Surrogate-model predictions

- 4H-SiC (space group P63mc), Ga on Si's site next to interstitial N: ML-estimated HSE06 (remark: shallow levels aren't counted) transition level above valence band (-1/-2) 2.67 eV